Machine-learning estimates, not calculations

The first-neighbour pair formed by substitutional B on the Hf site and Al substituting for Hf in monoclinic HfO2 was studied in ML-estimated HSE06 (remark: shallow levels aren't counted), where its thermodynamic charge transition level (0/-2) from the valence band equals 1.51 eV.